Formula; Symmetry; Functional; Result
K4Ga7Ag2F27; R-3m; ML-r2SCAN; r2SCAN electronic dielectric constant 2.17
potassium ytterbium chloride KYbCl₄; P2/c; ML-r²SCAN+rVV10; E_f -2.40 eV atom⁻¹
pyrochlore Ca₂Ta₂O₇(100) on a fluorite CaF₂(111) substrate; -; ML-r²SCAN+rVV10 with HSE06 band edges; valence-band offset (Ca₂Ta₂O₇ minus CaF₂) 4.10 eV
Cs6ZnSb2Te; P1; ML-r²SCAN+rVV10; rigidity modulus 4.88 GPa